These calculated values have been blurred a little, so none is exact.

Turning to interstitial boron diffusion in O2Si (P3221, α-quartz, 1- charge state) (remark: The r2SCAN search in the smaller supercell gave a path whose top lies 0.4 eV above this path's highest saddle in that same cell), the approximate r²SCAN three-dimensional migration energy amounts to 2.48 eV.
The table lists the approximate HSE06 metastable (0/−) acceptor level above the valence band for a pair made of zinc on the gallium site and an oxygen monovacancy in GaInO4Zn (P2/m, ordered alloy) as 3.04 eV.
Method: approximate HSE06; property: dopant segregation energy (interface minus Si bulk); structure: Na as an interstitial at the interface of Si0.5Ge0.5 on Si(111) (1.95×10¹⁴ per cm²) (remark: the alloy is an ordered stand-in); value: -0.22 eV.
For amorphous Ta0.8Si0.2O1.46N0.63/Si (remark: a learned potential made the glass; this method failed its lab check), the valence band discontinuity ΔEv (positive if higher in the semiconductor) expected from approximate r²SCAN with hybrid band edges is 2.66 eV.
Approximate HSE06 predicts the energy on the substitutional site in the interior of Si relative to the main interface site for Pb_Ge or Pb_Si at the Si0.75Ge0.25/Si(001) interface (1.69 × 10¹⁴ atoms per square centimeter) (remark: the alloy is an ordered stand-in) to be about 0.11 eV.
Approximate HSE06 puts the pairing energy (neutral pair from neutral constituents, > 0 is attractive) for a pair made of a germanium substitutional on zirconium and an yttrium substitutional on zirconium in monoclinic O2Zr (P21/c) at 0.9 eV.
Approximate HSE06 puts the pairing energy (neutral pair from neutral constituents, > 0 is attractive) for F on O's site next to S on O's site in α-quartz SiO2 (P3221) (remark: the host may rearrange around F_O(0)) at 0.23 eV.
For a pair made of a fluorine substitutional on oxygen and a lanthanum substitutional on zirconium in zircon-type O4SiZr (remark: F_O–La_Zr(-2) has rearranged away from the named sites; the host may rearrange around F_O–La_Zr(-2)), the (0/2−) transition level above the valence band at the approximate PBE0 level of theory is about 6.15 eV.
The approximate r²SCAN+rVV10 with HSE06 band edges functional places the valence band discontinuity ΔEv (positive if higher in the film) for Fm-3m MgO(100) on I-42d MgGeP2(101) at about -2.64 eV.
For reference, the approximate PBE0 (+/0) donor level above the valence band for a pair made of a calcium substitutional on lanthanum and a strontium substitutional on lanthanum in rhombohedral perovskite AlLaO3 is 0.51 eV.
Estimated pairing energy (neutral pair from neutral constituents, > 0 is attractive) for a pair made of a strontium substitutional on hafnium and a titanium substitutional on hafnium in monoclinic HfO2 (remark: the host may rearrange around Sr_Hf–Ti_Hf(0); the host may rearrange around Sr_Hf(0)) (approximate HSE06): about 1.1 eV.
The table lists the approximate HSE06 migration barrier along [0 0 1] for interstitial carbon diffusion in F3Y (Pnma, orthorhombic, 2- charge state, unpaired electrons: 2) as 0.92 eV.
Approximate r²SCAN predicts the upper limit of the migration energy within the (0 0 1) plane for interstitial iron diffusion in GaInO4Zn (P2/m, ordered crystalline, 2+ charge state, unpaired electrons: 4) to be 1.0 eV.
Approximate r²SCAN predicts the metastable (7+/6+) transition level above the valence band for a nitrogen substitutional on oxygen in anatase (O2Ti) (remark: the host may rearrange around N_O(+7); N_O(+7) may not be converged) to be 1.08 eV.
